# Output of a DFT surrogate for possibly hypothetical materials (not simulated directly)

We ran ML-r²SCAN and r²SCAN+rVV10 on rhombohedral In7Te10 in R32, #155 and found that its sub-bandgap reflectance is 0.239.